Approximate values: calculated results with some random noise added.

Within approximate HSE06+SOC, the dopant segregation energy referenced to the bulk for As substituting for Si in atomic plane 5 of the interface between amorphous Ti0.50(Si,Ge)0.50 and Si0.5Ge0.5 (site 1, coordinated by 1 Ge and 3 Si, sample 4) comes to -0.5 eV.
The entry for Sn for Si in plane 2 (site 4, with 2 Ti and 4 Si as neighbours) at a contact of amorphous Ti0.50Si0.50 on Si, sample 9 records the approximate r²SCAN (VASP, relaxed) dopant segregation energy referenced to the bulk as about -0.5 eV.
The approximate HSE06+SOC prediction for the dopant segregation energy referenced to the bulk of Se at film void site 1 (neighbors Ti ×1, Ge ×4, Si ×4) in a-Ti0.50(Si,Ge)0.50/Si0.5Ge0.5 contact stack sample #3 is -1.6 eV.
Approximate HSE06+SOC | the B-doped a-Ti0.50(Si,Ge)0.50/Si0.5Ge0.5 contact (sample 4, dopant on Ge site 3 in plane 1, next to 4 Ti, 2 Ge and 1 Si) | dopant segregation energy referenced to the bulk | -0.9 eV
